Estimates, from a fitted model

For each compound: ML-estimated lattice constant c [ångströms]; ML-estimated formation enthalpy [eV per atom]; ML-estimated Vickers hardness [GPa]
La0.94Y0.06GaO3 (No. 167), 13.9 -3.10 8.5
CuCdGdAs2 (No. 164), 6.9 -0.72 3.15
TaRhGa0.7Al0.3 (No. 194), 7.6 -0.60 8.5
LaMg2Mn9 (R-3m), 8.5 -0.05 6.0
NaBiMo2O8 (No. 88), 13.1 -1.90 3.55
V17Sn0.8Ge30.2 (No. 118), 6.2 -0.18 7.0
Eu2CoAl4Ge2 (I4/mmm), 13.5 -0.63 4.79
Al2N3Nd3Ni2 (I4/mmm), 15.0 -1.15 8.1